Estimates, from a fitted model

For each compound: ML-estimated bulk modulus [GPa]; ML-estimated atomic volume [Å³]
LuAlCd2 is 74 21.2
Nb3B3H20C3 is 34.3 8.03
Cu1.8Se0.94S0.06 is 80 16.69
Ca(ClO3)2 is 24.6 14.90
tetragonal Tm2SrAl2O7 (No. 139) is 183 11.03
Fe2W3N is 336 12.25
Rb9Cu6IrCl25 is 16.6 26.6
SCl4 (sulfur(IV) chloride) is 7.4 28.2
rhombohedral Li2Zn(CO3)2 (No. 166) is 72 9.33
GaTe0.96Se0.04 is 31.6 29.7
LiTb2Ag3O6 is 105 14.20
NaSb2 is 23.4 30.8
Ti0.8Te0.2Sn0.98 is 92 20.8
YbCa2Ga2 is 36.6 27.8
Hg6S2Cl3 is 24.1 26.3
NbPbTe2 is 49.5 27.9
MnIrP is 186 13.51
GeMo6O8 is 163 11.83
EuCo3P3O12 is 113 11.60
HNNa2O7Se2 is 26.2 13.61
monoclinic CeNiO3 (No. 14) is 169 11.67
MgSnF6 (magnesium hexafluorostannate) is 17.0 13.50
Ho3Zn6Sb3As4 is 62 23.0
SbPbN2F is 56 16.69
Ni2W3N is 372 12.09
Sr2Ni is 18.9 37.0
B0.67C0.2N0.8 is 145 8.67
Cd2N6 is 38.6 14.73
Rb2Mg2P3NO9 is 59 13.83
BaNi2Ge9 is 80 18.90
MnV4H18C4S12Br4 is 17.4 15.65
Ge0.9Pb0.1 is 71 23.9